Estimates, from a fitted model

# ML-estimated volume per atom [Å³/atom]; ML-estimated formation enthalpy [eV per atom]; ML-estimated thermal expansion coefficient [10⁻⁶/K]; ML-estimated shear modulus [GPa]; ML-estimated bulk modulus [GPa]
S2Se2SiSn2 | 25.6, -0.53, 15, 13.9, 23.8
InTe0.04S0.96 | 23.7, -0.68, 15, 20.5, 38.1
FeNaC | 14.63, 0.10, 19, 30.6, 57
monoclinic ZnP4 [#14] | 18.63, -0.23, 8, 42.4, 69
CsHoSiO4 | 16.00, -3.32, 11, 40.0, 78
O6H4BrF2N | 11.29, -0.53, 40, 8.0, 15.6
Cu9P6Se4O14 | 13.58, -1.39, 14, 24.9, 57
CsHTiN2O2 | 15.45, -1.42, 21, 16.4, 33.1
Nb3Se5Br7 | 27.1, -0.89, 25, 11.0, 20.2
HFeAu3C6N6 | 16.65, 0.37, 19, 11.4, 19.2
Ni3Zn | 11.46, -0.17, 14, 67, 162
InTaH4O6 | 9.49, -1.82, 14, 42.3, 79
Zn2As2H7LiCl5O8 | 14.03, -1.31, 22, 13.0, 24.5
CsEuO2 | 19.74, -2.72, 15, 32.6, 70
CsAg3Te2 | 29.7, -0.47, 29, 10.4, 28.0
ZnH4C6N2I2 | 16.26, -0.02, 23, 6.3, 11.4
NaH0.75F0.25 | 13.99, -0.92, 46, 19.3, 25.1
Ba3Sb2Se6 | 32.0, -1.37, 16, 16.5, 31.4
Fe2Bi2Se5 | 23.9, -0.35, 14, 18.3, 39.8
K2MnV2Cl2O6 | 18.16, -2.28, 18, 15.3, 32.3
CsB3O2NF2 | 15.37, -2.48, 20, 17.8, 24.2
Ag2Ge | 17.35, 0.06, 22, 23.5, 94
MgP2H16C14Se4O2 | 13.13, -0.12, 26, 4.81, 10.4
CeNCl | 18.86, -2.25, 14, 41.5, 75
FeSF5 | 14.09, -2.06, 21, 15.5, 24.1
monoclinic SnW2C10O10F2 [#14] | 16.73, -0.92, 14, 9.9, 18.5
SrBF6 | 12.14, -3.40, 21, 20.0, 49.1
trigonal Rb2Ge3CO9 [#165] | 14.19, -1.97, 13, 37.9, 72
C6H8BO2F | 9.30, -0.53, 29, 6.3, 12.9
tetragonal K4As2WSe10 [#137] | 29.5, -0.69, 31, 8.0, 16.7
Bi12.75Sb4.25H16O4 | 19.64, -0.14, 21, 10.4, 23.2
YbAl4Au2 | 18.40, -0.57, 13, 49.5, 110